## Ru3Lu on an a-Al2O3 substrate
ML-DFT-r2SCAN results
remark: a learned potential made the glass
unrelaxed interfacial separation energy per unit area: 2.67 J/m²